Compound	Symmetry	System	Theory	Remark	Result
Ga3AsP2	Imm2	(100) surface	ML-DFT-r2SCAN	-	valence band maximum below the vacuum level 5.5 eV
cubic Li2RhIn	F-43m, no. 216	-	ML-DFT-r2SCAN	-	ω_p 6.4 eV
hexagonal Ga2Pb3F8	P-62m, no. 189	-	ML-DFT-r2SCAN	-	m_e* 0.8 m_e
amorphous Sc68Al32 oxide	-	-	ML-r2SCAN+rVV10	a learned potential made the glass	modulus of elasticity 140 GPa
UTa4Te3O16	C2/m	-	ML-r2SCAN+U	without LO-TO splitting	top zone-centre optical mode 888 cm-1
Nb5Al2	C2/c	(10-1) surface	ML-DFT-r2SCAN	-	WF 4.0 eV
cerium(001)–barium sulfate (100) interface	-	-	ML-r2SCAN+rVV10	this method failed a lab check	work of separation 0.8 J/m²
SrSnO3/Ba0.5Ca0.5HfO3 on K0.5Ag0.5Ta0.75Sb0.25O3(001)	-	-	an ML model of a dielectric-dependent hybrid+SOC	this method failed a lab check	valence band step from Ba0.5Ca0.5HfO3 to SrSnO3 -0.3 eV